Approximate values from a learned model for possibly hypothetical materials:

ML-r2SCAN shifted to the HSE06 gap run on NaLi2AlH6 (space group R3, no. 146) finished: direct absorption onset at α = 1 μm⁻¹ = 5.30 eV